Machine-learning estimates, not calculations

- LaBi(100) (Fm-3m)/HoS(100) (Fm-3m): ML-predicted r²SCAN+rVV10 work of separation per unit area 0.88 J m⁻²
- P-62m TaN(10-10) on P4/mbm Hf3Ge2(100): ML-predicted r²SCAN+rVV10 work of separation per unit area 3.96 J m⁻²
- TaSi2(10-11) (P6422)/InSe(0001) (P63/mmc): ML-predicted r²SCAN+rVV10 (remark: this method failed a lab check: work of separation) work of separation per unit area 0.54 J m⁻²
- BaTe(100) (Fm-3m)/NiTiO3(10-11) (R-3): ML-predicted r²SCAN+rVV10 work of separation per unit area 0.93 J m⁻²
- LaRh(010) (Cmcm)/Mo2B(001) (I4/mcm): ML-predicted r²SCAN+rVV10 work of separation per unit area 3.01 J m⁻²
- MoN(10−10) (δ-MoN type)/Mg(0001) interface: ML-predicted r²SCAN+rVV10 (remark: this method has passed no lab check, and failed one on pairs that react) interface separation energy 1.98 J m⁻²
- MgO(110) (rock salt type)/Ni(001) interface: ML-predicted r²SCAN+rVV10 (remark: this method failed a lab check: a work of adhesion's change between two substrates) interface separation energy 2.36 J m⁻²
- TaNi2(001) (I4/mmm)/Ta2Te3(20-1) (C2/m): ML-predicted r²SCAN+rVV10 work of separation per unit area 1.5 J m⁻²
- CoSi(111) (P213)/Pt2Ge3(100) (Pnma): ML-predicted r²SCAN+rVV10 work of separation per unit area 3.56 J m⁻²
- LaMg(100) (Pm-3m)/CoSi(100) (P213): ML-predicted r²SCAN+rVV10 work of separation per unit area 2.93 J m⁻²
- MoB(001) (I41/amd)/AgScO2(0001) (R-3m): ML-predicted r²SCAN+rVV10 (remark: this method failed a lab check: work of separation) work of separation per unit area 2.09 J m⁻²
- LaPb3(110) (Pm-3m)/Mo3Te4(10-11) (R-3): ML-predicted r²SCAN+rVV10 work of separation per unit area 1.3 J m⁻²
- TiSb2(112) (I4/mcm)/CrB4(001) (Pnnm): ML-predicted r²SCAN+rVV10 work of separation per unit area 2.58 J m⁻²
- TiGe2(111) (Fddd)/Cu(111) (Fm-3m): ML-predicted r²SCAN+rVV10 work of separation per unit area 2.36 J m⁻²
- Fm-3m LaN(100) on R-3m Bi2Te2Se(0001): ML-predicted r²SCAN+rVV10 work of separation per unit area 0.61 J m⁻²
- W(111) (Pm-3n)/Mg(10-11) (P63/mmc): ML-predicted r²SCAN+rVV10 work of separation per unit area 3.24 J m⁻²
- ThNi2(0001) (P6/mmm)/Mo3Ga(100) (Pm-3n): ML-predicted r²SCAN+rVV10 work of separation per unit area 5.07 J m⁻²
- Bi2Te2Se(0001) (R-3m)/CeO2(111) (Fm-3m): ML-predicted r²SCAN+rVV10 work of separation per unit area 0.32 J m⁻²
- Ge2As2Te5(0001) (P-3m1)/Nd2O2S(0001) (P-3m1): ML-predicted r²SCAN+rVV10 work of separation per unit area 0.48 J m⁻²
- Pmmn RuB2(100) on P-3m1 Mg3Sb2(0001): ML-predicted r²SCAN+rVV10 (remark: this method failed a lab check: work of separation) work of separation per unit area 1.93 J m⁻²
- AgI(100) (F-43m)/InGaSb2(001) (P-4m2) [zincblende (100)]: ML-predicted r²SCAN+rVV10 work of separation per unit area 0.76 J m⁻²
- Mo(110) (Im-3m)/NaInS2(10-14) (R-3m): ML-predicted r²SCAN+rVV10 (remark: this method failed a lab check: work of separation) work of separation per unit area 1.99 J m⁻²
- LiF(100) (Fm-3m)/SiSe2(110) (Ibam): ML-predicted r²SCAN+rVV10 work of separation per unit area 0.17 J m⁻²
- R-3m LiPb(11-20) on P42/mnm MoO2(100): ML-predicted r²SCAN+rVV10 work of separation per unit area 1.4 J m⁻²